Surrogate-model predictions

Compound & Symmetry & Case & Theory & Result \\
\hline
wurtzite AlN & P63mc & Mg on Al's site next to Sc on Al's site & ML-predicted HSE06 & binding energy with pair and constituents neutral 0.04 eV \\
monoclinic HfO2 & - & Si_Hf substitutional defect adjacent to Mo on the Hf sublattice & ML-predicted HSE06 & pair binding energy at total charge 0 0.1 eV \\